Calculated results with some random noise added

We ran approximate HSE06 on the 0 state of Ni on interstitial sites in SiC (F-43m) (3C) and found that its long-range migration barrier (in all three dimensions) is 2.32 eV.

When substitutional Ta on the Ni sublattice diffusing with a Ni vacancy in NiSi2 (fluorite-type) is calculated with approximate r2SCAN (remark: In r2SCAN the search met a form with two or more host atoms on other elements' sites, 1.7 eV under the path's top), the rate-limiting migration barrier (in all three dimensions) is 2.37 eV.

When Ni migration by the interstitial mechanism in Al2O3 (C2/m) (θ-phase, charge 0) is calculated with approximate r2SCAN, the long-range migration barrier (along [0 1 0]) is 0.72 eV.

When vacancy-mediated Zn_B (V_B partner) in the -4 charge state in BN (F-43m) (zinc-blende) is calculated with approximate r2SCAN (remark: The guest and the vacancy have formal charges of one sign, so they may repel, and be kept together only by the definition), the energy barrier for diffusion (excluding formation) (in all three dimensions) is 3.03 eV.